Learned estimates of DFT results for possibly hypothetical materials (not calculations):

Compound  Space group  Case  Method  Remark  Result
ruthenium containing dissolved arsenic at 550 kelvin  -  -  ML-r2SCAN  -  free energy of segregation to grain boundaries -0.96 eV
Ba6In4La2O15(010) slab  Cc, monoclinic  from the bulk band edges  ML-r2SCAN  -  ionization energy 4.05 eV
CaN2Si  Cmce, orthorhombic  -  ML-r2SCAN, averaged at 300 K, over all directions  -  mean hole mass 0.99 mₑ
Pm-3m TbZn (100)/F-43m cadmium telluride (110) interface  -  -  ML-r2SCAN+rVV10  this method failed a lab check  work of separation 1.76 J/m²